Estimated by a model fitted to DFT

estimated HSE06 predicts that a vacancy of Hf next to interstitial Be in HfO2 (Pca21) has a binding energy for neutral defects (positive means attraction) of 8.17 eV.